Estimated by a model fitted to DFT

Formula & Theory & Remark & Work of separation W$_{sep}$ [J/m²] \\
\hline
hexagonal La(0001)/rhombohedral BaTiF$_{6}$(11-20) interface & ML-estimated r2SCAN+rVV10 & this method failed a lab check: work of separation & 1.17 \\